| Compound | Symmetry | Case | Theory | Remark | Result |
|---|---|---|---|---|---|
| YSc3Mn8Si4Sb4 | Fmmm | - | ML-DFT-r2SCAN | - | plasma frequency 1.53 eV |
| Li2MgSe2 | P3m1 | (11-20) surface, from the bulk band edges | ML-DFT-HSE06 | - | ionization energy 6.00 eV |
| SrSnO3–CaZrO3 heterointerface on a (001) K0.5Na0.5TaO3 substrate | - | - | an ML model of a dielectric-dependent hybrid + spin-orbit coupling | this method failed a lab check | hole barrier from the first layer into the second -0.33 eV |
| crystalline MoZr on an a-HfO2 substrate, with 7 interfacial O atoms per nm² | - | - | ML-DFT-r2SCAN | a learned potential made the glass; this method failed a lab check | effective work function 3.64 eV |
| 4H-SiC/a-Ta0.8Al0.2O2.3 interface | - | - | ML-r²SCAN with hybrid band edges | a learned potential made the glass; this method failed a lab check | electron barrier 0.37 eV |
| Zn2Ge2AsP3 | No. 5 | Mg_Zn | ML-r²SCAN with HSE06 band edges | further charges may be stable | transition level above valence band (+1/0) 0.01 eV |
| Ge2SeS | No. 26 | P_S, Δμ at the growth limit of lowest defect ΔH_f | ML-r²SCAN+rVV10 with HSE06 band edges | further charges may be stable | formation energy with Fermi level in mid gap 0.46 eV |
| Rb2GeSe3 | No. 12 | Sb_Ge | ML-DFT-HSE06 | further charges may be stable | transition level above valence band (+1/0) 1.16 eV |
| Ti4Pd | No. 139 | Pd diffusing interstitially, path: the easiest | ML-r²SCAN on a learned potential's paths | - | migration barrier 0.47 eV |
| RbY2InSe4 | R-3m | (0001) surface | ML-r²SCAN+rVV10 | - | surface energy 0.40 J/m² |
| O impurity in Mo at T = 750 K | - | - | ML-DFT-r2SCAN | - | free energy of segregation to grain boundaries -2.65 eV |
| Mg2CdZnS4 | I-42m | - | ML-DFT-r2SCAN | - | mean lattice thermal conductivity with one isotope of each element at 300 K by the Boltzmann equation in r2SCAN 10.9 W/(m K) |
| Ti2BeZn4HgO12 | No. 9 | - | ML-r²SCAN+U and HSE06 | - | static dielectric constant 12.2 |
| Y3GaSe6 | No. 36 | (110) slab | ML-DFT-r2SCAN | - | ionization energy 5.53 eV |
| CsBFe3BrF9 | No. 198 | (100) slab, from the bulk band edges | ML-DFT-r2SCAN | - | ionization energy 4.97 eV |
| Sr6CaHf(BO3)6 | No. 148 | Ta_Hf | ML-r²SCAN with HSE06 band edges | further charges may be stable | transition level above valence band (0/-1) 4.91 eV |